Machine-learning estimates, not calculations

Q: What does ML-estimated HSE06 hybrid DFT give for a fluorine interstitial complexed with a vanadium interstitial in zinc-blende SiGe in F-43m, No. 216 (compositionally ordered alloy)?
A: The Eb (energy cost of separating the pair) for (F_i-vanadium_i) (q = +1) from F_i (q = -1) + vanadium_i (q = +2) is 1.06 eV.

Task: estimate the surrogate HSE06 hybrid DFT result for the (Al_Si + Sn_Si) complex in β-Si3N4 in P6_3/m, No. 176.
Answer: Eb (energy cost of separating the pair) for (Al_Si-Sn_Si) (q = -1) from Al_Si (q = -1) + Sn_Si (q = 0) -0.09 eV

Q: What does estimated HSE06 hybrid DFT give for the (Sn_Ga + Be_i) complex in beta-Ga2O3 (remark: shallow levels aren't counted)?
A: The transition level ε(3+/+) measured from the VBM is 3.55 eV.

Task: estimate the ML-estimated HSE06 hybrid DFT result for the (F_S + Sr_Mo) complex in 2H-MoS2 in P6_3/mmc, No. 194.
Answer: Eb (energy cost of separating the pair) for n-type limit, EF = Ec 1.31 eV

Task: estimate the estimated HSE06 hybrid DFT result for the (Br_O + Ga_Al) complex in alpha-Al2O3 in R-3c, No. 167.
Answer: Eb (energy cost of separating the pair) for neutral defects 1.21 eV

Q: What does ML-predicted HSE06 hybrid DFT give for the (B_Ga + N_i) complex in zinc-blende GaAs?
A: The Eb (energy cost of separating the pair) for (B_Ga-N_i) (q = +1) from B_Ga (q = 0) + N_i (q = +1) is 0.62 eV.

Task: estimate the surrogate HSE06 hybrid DFT result for a vacancy of Ga next to interstitial Mn in CuAu-I ordered InGaAs2 in P-4m2 (an ordered alloy).
Answer: Eb (energy cost of separating the pair) for (V_Ga-Mn_i) (q = -1) from V_Ga (q = -2) + Mn_i (q = +1) 2.33 eV

Task: estimate the ML-predicted r2SCAN meta-GGA result for migration of the La_Ga–V_Ga pair in GaP in F-43m, No. 216 (zinc-blende, -3 charge state).
Answer: migration barrier 2.49 eV

Task: estimate the ML-predicted HSE06 hybrid DFT result for As on Si's site next to Ga on O's site in alpha-quartz SiO2 in P3221 (remark: shallow levels aren't counted).
Answer: transition level ε(3+/2+) measured down from the CBM 6.93 eV

Q: What does estimated HSE06 hybrid DFT give for the (Fe_Y + Se_O) complex in cubic Y2O3 (remark: shallow levels aren't counted)?
A: The transition level ε(-/2-) measured from the VBM is 5.28 eV.

Task: estimate the ML-predicted HSE06 hybrid DFT result for the (P_Si + Pd_Si) complex in diamond cubic Si in Fd-3m, No. 227 (remark: shallow levels aren't counted).
Answer: transition level ε(+/0) measured from the VBM 0.55 eV

Q: What does surrogate HSE06 hybrid DFT give for the (Ge_La + Sn_La) complex in A-type La2O3?
A: The Eb (energy cost of separating the pair) for (Ge_La-Sn_La) (q = -6) from Ge_La (q = -3) + Sn_La (q = -3) is -0.32 eV.